Compound, Symmetry, Theory, Predicted minimum direct band gap [eV]
orthorhombic KPaSe2S, Cmcm, ML-HSE, 1.96
Ba3Al6GaAs9, I-4, ML-HSE, 1.57
orthorhombic Na2GeCl4, Pbam, ML-r2SCAN+rVV10, 3.51
hexagonal MoSeO, P6_3mc, ML-HSE06+D3, 2.14
Ag2CdSnSe2S2, C2, ML-r²SCAN, 0.46
tetragonal Rb3Ba2I2Br5, I4/mmm, ML-HSE, 4.93
triclinic Sr6HfTiO10, P-1, ML-r2SCAN0, 5.77
monoclinic Li2MoO4, Cc, ML-HSE, 6.06
triclinic Cs2KCd2Cl7, P1, ML-HSE, 4.55
Ba5YGe2Sb4As3, I-42d, ML-r2SCAN+rVV10, 0.57
orthorhombic InB2AlAs4, Pmn2_1, ML-HSE, 1.79
tetragonal BaSiP2, I-42d, ML-HSE06+D3, 1.48
cubic Hf2MgMnO6, Fm-3m, ML-HSE, 4.06
monoclinic NaLiRbBr3, P2_1/m, ML-HSE, 5.41
orthorhombic TlAl3N4, Pna2_1, ML-r²SCAN, 2.00
K3HfMn2Ag3O9, Fdd2, ML-r²SCAN, 0.99
orthorhombic YSi2N3, Pba2, ML-r²SCAN, 2.04
cubic Li3AlO3, I-43m, ML-r²SCAN, 5.50
triclinic NpBr5, P-1, ML-HSE, 1.91
monoclinic CrTi4O11, P2_1/m, ML-HSE, 2.63
hexagonal ZnSiO3, P6_3/mmc, ML-HSE, 5.11
cubic CrSbS, P2_13, ML-HSE, 1.58
monoclinic Mg2Al2Po5, C2, ML-r²SCAN, 1.43
orthorhombic NaLiHgS2, Cmme, ML-r2SCAN+rVV10, 2.65